These calculated values have been blurred a little, so none is exact.

This section concerns the (Se_S + V_Mo) complex in 2H-MoS2, whose energy of the lowest-lying structure found with net charge 0 and pair distance 5.08 Å, referenced to the closest pair in approximate r²SCAN is 0.21 eV.
According to approximate r²SCAN, the energy of the lowest-lying structure found with net charge 0 and pair distance 3.53 Å, referenced to the closest pair for the (Cl_O + Mg_Ga) complex in β-Ga2O3 equals about 0.6 eV.
With the approximate r²SCAN functional, the energy of the lowest-lying structure found with net charge +4 and pair distance 3.57 Å, referenced to the closest pair for W on Hf's site next to a vacancy of O in monoclinic HfO2 (P21/c) works out to about 0.1 eV.
Here the energy of the lowest-lying structure found with net charge -2 and pair distance 3.98 Å, referenced to the closest pair for Nb on Mo's site next to P on S's site in 2H-MoS2 (P63/mmc) is given by approximate r²SCAN as -0.45 eV.
The energy of the lowest-lying structure found with net charge -1 and pair distance 5.67 Å, referenced to the closest pair obtained with approximate r²SCAN for the (Be_Ga + In_Ga) complex in zinc-blende GaAs is about -0.02 eV.
We report the approximate r²SCAN energy of the lowest-lying structure found with net charge +2 and pair distance 5.44 Å, referenced to the closest pair for Cl on Te's site next to Ga on Cd's site in zinc-blende CdTe (F-43m) as about -0.04 eV.
For O on P's site next to Zn on In's site in zinc-blende InP (F-43m), the energy of the lowest-lying structure found with net charge 0 and pair distance 4.9 Å, referenced to the closest pair expected from approximate r²SCAN is 0.50 eV.
Based on approximate r²SCAN, the energy of the lowest-lying structure found with net charge +2 and pair distance 5.08 Å, referenced to the closest pair for the (Hf_In + Si_In) complex in c-In2O3 is estimated at 0.08 eV.
For reference, the approximate r²SCAN energy of the lowest-lying structure found with net charge 0 and pair distance 4.56 Å, referenced to the closest pair for Hf on Zr's site next to Ti on Zr's site in monoclinic ZrO2 (P21/c) is 0.1 eV.
In approximate r²SCAN, the energy of the lowest-lying structure found with net charge -2 and pair distance 4.52 Å, referenced to the closest pair associated with the (Al_Si + B_Si) complex in c-Si is about 0.06 eV.
Entry for La on Hf's site next to a vacancy of O in monoclinic HfO2 (P21/c): approximate r²SCAN energy of the lowest-lying structure found with net charge +1 and pair distance 3.73 Å, referenced to the closest pair = about 1.15 eV.
Checked the approximate r²SCAN energy of the lowest-lying structure found with net charge +3 and pair distance 4.78 Å, referenced to the closest pair for the (Si_In + V_O) complex in bixbyite In2O3 (No. 206) and got about 1.3 eV.
Density functional theory with approximate r²SCAN puts the energy of the lowest-lying structure found with net charge 0 and pair distance 3.4 Å, referenced to the closest pair for the (Ge_Ga + N_O) complex in monoclinic Ga2O3 at 0.4 eV.
Entry for the (Be_B + Be_B) complex in c-BN: approximate r²SCAN energy of the lowest-lying structure found with net charge -2 and pair distance 3.61 Å, referenced to the closest pair = -0.15 eV.
